Neural-network predictions for materials that may not exist

A (10-1)-oriented surface of AlCs3Ge2O7 [C2/c] (from the bulk band edges) was studied in ML-DFT-HSE06, where its ionization energy equals 5.81 eV. Within ML-r2SCAN+rVV10, Pm-3m Ti3AlN(100) on Fm-3m LaN(100) (remark: this method failed a lab check) is found to have a work of separation of 2.47 J/m². Within ML-r2SCAN with HSE06 band edges, the InAlAs2(110)–Ni2Ge interface (remark: this method failed a lab check) is found to have an electron barrier of 0.47 eV. Within ML-r2SCAN+rVV10 with HSE06 band edges, Ga2AsP(001) (P-4m2) [zincblende (100)] grown on CaGeN2(001) (I-42d) is found to have a valence offset (film less substrate) of 1.38 eV. LaOs2 [Fm-3m] was studied in ML-DFT-r2SCAN, where its formation energy equals 0.14 eV/atom. Within ML-DFT-HSE06, Rh2Ni4Ac3Li6Rb2K [P-1] is found to have a predicted band gap of 0.00 eV. A (101)-oriented surface of W8Ti [I4/mmm] was studied in ML-DFT-r2SCAN, where its work function equals 4.04 eV. Pd(001) on HfO2(001) (tetragonal zirconia structure) was studied in ML-r2SCAN+rVV10 (remark: this method failed a lab check), where its work of separation equals 1.31 J/m². Within ML-r2SCAN+rVV10, amorphous (HfO2)0.765(Ga2O3)0.235 (remark: a learned potential made the glass) is found to have a formation energy of -3.14 eV/atom. A (001)-oriented surface of Ag2LaSi [Cmcm] was studied in ML-DFT-r2SCAN, where its surface energy equals 1.05 J/m2. lanthanum tungsten nitride [C2/c] was studied in ML-DFT-r2SCAN, where its mean lattice thermal conductivity with one isotope of each element at 300 K by the Boltzmann equation in r2SCAN equals 4.0 W/(m K). The (10-14) surface of InAlN2 [P3m1] was studied in ML-DFT-r2SCAN, where its surface energy equals 1.68 J/m2. the GaN/Ga0.8125In0.1875N heterojunction (substrate: GaN(0001)) was studied in ML-HSE06 + SOC (remark: this method failed a lab check), where its electron barrier from the first layer into the second equals -0.53 eV. Within an ML model of a dielectric-dependent hybrid + SOC, Ca0.5Pb0.5Zr0.25Ti0.75O3/PbHfO3 on LaGa0.5Sc0.5O3(001) (remark: this method failed a lab check) is found to have an electron barrier from the first layer into the second of 0.46 eV. the diamond(001)–PdPb2 interface was studied in ML-DFT-r2SCAN, where its interface energy equals 4.68 J/m². V in dilute solid solution in zirconium [P63/mmc] was studied in ML-DFT-r2SCAN, where its heat of solution from its element equals 0.63 eV. Within ML-DFT-r2SCAN, the Si_Ti–Ti_Si double antisite in Ti6SiC4 [Cmcm] (charge: 0) is found to have an energy to exchange two nearby atoms of 4.39 eV. Within ML-DFT-r2SCAN, RuCuLa3 [Cmcm] is found to have a bulk modulus of 43.7 GPa. the Si(110)–CaPb3 interface, with interfacial La was studied in ML-r2SCAN with HSE06 band edges (remark: this method failed a lab check), where its electron barrier equals 0.62 eV. TaNa2H2NO3 [P-421m] was studied in ML-DFT-r2SCAN, where its static dielectric constant equals 7.9. Within ML-DFT-r2SCAN, Ga6AlGe2Sb3S2 [Cc] is found to have a predicted band gap of 0.66 eV. Within ML-HSE06 + SOC, ZnTe/InP0.875Sb0.125 on InP(001) (remark: this method failed a lab check) is found to have a hole barrier from the first layer into the second of 0.20 eV. MoKRbSe4 [P21/m] was studied in ML-r2SCAN+rVV10, where its hole mass equals 1.08 m_e. the AlGaN2(0001)–Pd3B interface was studied in ML-r2SCAN with HSE06 band edges (remark: this method failed a lab check), where its electron barrier equals 2.03 eV. BaCu2SnTe4 [Fm-3m] was studied in ML-r2SCAN+rVV10, where its shear modulus equals 13.4 GPa. A dilute Sb solute in Ti [P63/mmc] was studied in ML-DFT-r2SCAN, where its heat of solution from its element equals -1.33 eV. Within ML-revTPSS, Nb5O6 [P63/mcm] is found to have a formation energy of -2.31 eV/atom. amorphous Zr62Hf29Si9 oxide was studied in ML-r2SCAN+rVV10 (remark: a learned potential made the glass), where its formation energy equals -3.62 eV/atom. the Ga0.25Al0.75As/GaP0.0625As0.9375 heterojunction (substrate: In0.875Al0.125P(001)) was studied in ML-HSE06 + SOC (remark: this method failed a lab check), where its electron barrier from the first layer into the second equals -0.39 eV. Within ML-r2SCAN with HSE06 band edges, the InAlAs2(110)–TaRh3 interface (remark: this method failed a lab check) is found to have an electron barrier of 0.57 eV. Within ML-DFT-r2SCAN, Ga8Ir7Ni [Pm] is found to have a bulk modulus of 206 GPa. The (001) surface of TbAuZn2 [Cmcm] was studied in ML-DFT-r2SCAN, where its work function equals 4.00 eV.